Surrogate-model predictions

| crystal | theory | remark | work of separation [J/m²] |
|---|---|---|---|
| P-1 Mg2V2O7(001) on I4/mmm Bi2O2Te(103) | surrogate r2SCAN+rVV10 | - | 0.7 |
| Zr (0001)/SrO (110) interface | surrogate r2SCAN+rVV10 | this method failed a lab check: a work of adhesion's change between two substrates | 2.35 |
| fcc Ag (100) on chalcopyrite AgInTe2 (001) | surrogate r2SCAN+rVV10 | this method failed a lab check: work of separation | 1.36 |
| MAX-phase Ti2GaN (0001) on rhombohedral Sr3P2O8 (0001) | surrogate r2SCAN+rVV10 | this method failed a lab check: work of separation | 0.46 |